Estimates, from a fitted model

compound | ML-estimated a-axis length [ångströms]
KMnAu3C6N6 (P312): 6.6
Ag2NiSe2O6 (R-3m): 6.23
ErPdP (P63/mmc): 4.72
BaPPt3 (P4/nmm, no. 129): 5.44
CoPbF6 (R-3): 5.26
PHOS (P4/nmm, no. 129): 7.1
Mn0.14Sn0.67Bi1.4In0.8Te4 (R-3m): 4.39
Mg6.5Ni7.5P7 (P-6, no. 174): 7.1
NdMn1.88Co0.12Si2 (I4/mmm): 3.96
LaFeGeH (P4/nmm, no. 129): 4.16
Ba8C4I9O7 (P3m1, no. 156): 6.11
Nd0.1La1.9SrCu2O6.03 (I4/mmm, no. 139): 3.89
IrTe6Cl3 (R-3c, no. 167): 15.4
Li0.2Ag0.8AlSe2 (I-42d): 6.05
K2Cd(ReO3)2 (R-3m, no. 166): 6.25
LiNb3Cd2O10 (P4/mmm): 4.76